Estimated by a model fitted to DFT

1:2 ordered perovskite Ba3MgNb2O9 (11-20) with a cubic TiPtGe (110) overlayer / ML-r2SCAN+rVV10 / work of interfacial separation 2.06 J m-2
hexagonal LaSeF (10-10) with an orthorhombic LaAsTe (001) overlayer / ML-r2SCAN+rVV10 / work of interfacial separation 0.67 J m-2
hexagonal BN (0001) with a tetragonal Zr2Ni (110) overlayer / ML-r2SCAN+rVV10 (remark: this method failed a lab check: work of separation) / work of interfacial separation 0.67 J m-2
tetragonal CuBSe2 (101) with a cubic Rb2S (110) overlayer / ML-r2SCAN+rVV10 / work of interfacial separation 0.84 J m-2
chalcopyrite-type CuPN2 (100) with a hexagonal Be (0001) overlayer / ML-r2SCAN+rVV10 (remark: this method failed a lab check: work of separation) / work of interfacial separation 2.5 J m-2
V (110)/MoSi2 (110) (molybdenum disilicide structure) / ML-r2SCAN+rVV10 (remark: this method has passed no lab check, and failed one on pairs that react) / work of separation (WoS) 4.9 J m-2
P63/mcm Zr5Ge3(0001) on Pm-3m MgAu(111) / ML-r2SCAN+rVV10 / work of interfacial separation 3.03 J m-2
rhombohedral BaTiO3 (11-20) with a tetragonal Mn2Au (103) overlayer / ML-r2SCAN+rVV10 (remark: this method failed a lab check: work of separation) / work of interfacial separation 1.43 J m-2
Ir (001)/B-ended TiB2 (0001) (aluminium diboride structure) / ML-r2SCAN+rVV10 (remark: this method has passed no lab check, and failed one on pairs that react) / work of separation (WoS) 5.46 J m-2
R32 Ni3Se2(01-12) on P-3m1 CaCd2Sb2(0001) / ML-r2SCAN+rVV10 (remark: this method failed a lab check: work of separation) / work of interfacial separation 0.41 J m-2
cubic YZn (110) with a cubic ScAl3 (111) overlayer / ML-r2SCAN+rVV10 / work of interfacial separation 2.38 J m-2
Pt3Sn (111)/TiO2-ended BaTiO3 (001) (cubic perovskite structure) / ML-r2SCAN+rVV10 (remark: this method failed a lab check: a work of adhesion's change between two substrates) / work of separation (WoS) 1.1 J m-2